Machine-learning estimates, not calculations

compound & functional & remark & work of separation W$_{sep}$ [J/m²] \\
\hline
B32 LiGa(110) deposited on cubic LaMg$_{2}$(110) & estimated r²SCAN+rVV10 & - & 1.6 \\
Fm-3m ScS(100) on P4/nmm BiOF(001) & estimated r²SCAN+rVV10 & this method failed a lab check: work of separation & 1.4 \\
P-3m1 Ge2As2Te5(0001) on P63mc CdS(0001)B & estimated r²SCAN+rVV10 & - & 0.4 \\
Fm-3m LaTe(100) on P63/m PrBr3(11-20) & estimated r²SCAN+rVV10 & this method failed a lab check: work of separation & 0.5 \\
face-centered cubic Rh(111) deposited on cubic LiBr(100) & estimated r²SCAN+rVV10 & this method failed a lab check: work of separation & 0.7 \\
C2/c Cu6Sn5(100) on F-43m LiAlSi(110) & estimated r²SCAN+rVV10 & this method failed a lab check: work of separation & 1.4 \\
cubic ZrC(100) deposited on monoclinic BiVO$_{4}$(010) & estimated r²SCAN+rVV10 & this method failed a lab check: work of separation & 1.3 \\
cubic Nb$_{3}$Pt(100) deposited on rhombohedral NaScO$_{2}$(10$\bar{1}$4) & estimated r²SCAN+rVV10 & this method failed a lab check: work of separation & 1.3 \\
hexagonal Pm(0001) deposited on t-HfO$_{2}$(001) & estimated r²SCAN+rVV10 & this method failed a lab check: work of separation & 1.7 \\
cubic MgPd(100) deposited on CsCl-type PrMg(110) & estimated r²SCAN+rVV10 & - & 2.8 \\
cubic SnTe(111) deposited on hexagonal MoSe$_{2}$(0001) & estimated r²SCAN+rVV10 & - & 0.3 \\
Pmmn Ag3Sn(001) on Pmn21 WTe2(001) & estimated r²SCAN+rVV10 & - & 0.6 \\
tetragonal NbAs(101) deposited on hexagonal VB$_{2}$(10$\bar{1}$1) & estimated r²SCAN+rVV10 & - & 2.5 \\
hexagonal Hf(10$\bar{1}$1) deposited on orthorhombic K$_{2}$Se$_{3}$(110) & estimated r²SCAN+rVV10 & this method failed a lab check: work of separation & 2.5 \\
P4/mmm NbIr(100) on P21/m TaS3(10-2) & estimated r²SCAN+rVV10 & - & 2.8 \\
cubic PtAl(110) deposited on monoclinic ZrTe$_{3}$(10$\bar{1}$) & estimated r²SCAN+rVV10 & - & 1.5 \\
layered hexagonal MgMoN$_{2}$(10$\bar{1}$0) deposited on rhombohedral InF$_{3}$(01$\bar{1}$2) & estimated r²SCAN+rVV10 & - & 1.7 \\
Cu(111) on Si-terminated Ti$_{3}$SiC$_{2}$(0001) & estimated r²SCAN+rVV10 & this method has passed no lab check, and failed one on pairs that react & 3.4 \\
hexagonal perovskite Ba$_{5}$Ta$_{4}$O$_{15}$(0001) deposited on antifluorite Na$_{2}$O(111) & estimated r²SCAN+rVV10 & - & 0.8 \\
trigonal Ti$_{3}$O(10$\bar{1}$0) deposited on cubic Ir(100) & estimated r²SCAN+rVV10 & - & 5.8 \\
cubic perovskite RbCaF$_{3}$(100) deposited on cubic K$_{2}$O(110) & estimated r²SCAN+rVV10 & - & 1.1 \\
cubic HfRu(111) deposited on tetragonal WSi$_{2}$(110) & estimated r²SCAN+rVV10 & - & 5 \\
cubic LaRh$_{2}$(110) deposited on trigonal Ta$_{2}$C(01$\bar{1}$1) & estimated r²SCAN+rVV10 & - & 3.8 \\
hexagonal YB$_{2}$(11$\bar{2}$0) deposited on cubic HgF$_{2}$(110) & estimated r²SCAN+rVV10 & this method failed a lab check: work of separation & 5.6 \\
In(101) on ThO$_{2}$(111) & estimated r²SCAN+rVV10 & this method failed a lab check: a work of adhesion's change between two substrates & 0.5 \\
P4/mmm MnPt(110) on Pm-3m Cu3Au(110) & estimated r²SCAN+rVV10 & - & 3.1 \\
Fm-3m LaMg3(111) on Fm-3m Ir(111) & estimated r²SCAN+rVV10 & - & 3.8 \\
tetragonal TiAl$_{3}$(112) deposited on rhombohedral CuRhO$_{2}$(10$\bar{1}$1) & estimated r²SCAN+rVV10 & this method failed a lab check: work of separation & 3.5 \\
tetragonal TaMoN(001) deposited on cubic MgTe$_{2}$(100) & estimated r²SCAN+rVV10 & this method failed a lab check: work of separation & 0.9 \\
Fm-3m CoSi2(110) on Pm-3m NdHg(110) & estimated r²SCAN+rVV10 & - & 2.8 \\
I4/mcm KInTe2(110) on P-4m2 Si3Ge(210) [diamond structure (310)] & estimated r²SCAN+rVV10 & - & 1.2 \\
α-Li$_{3}$N(11$\bar{2}$0) deposited on hexagonal Sr$_{3}$GaN$_{3}$(0001) & estimated r²SCAN+rVV10 & - & 1.4 \\